Predictions of a model fitted to DFT (not calculations)

When CsRbHfSe (P3m1) is calculated with ML-r2SCAN+rVV10, the ΔEf is -0.7 eV atom⁻¹.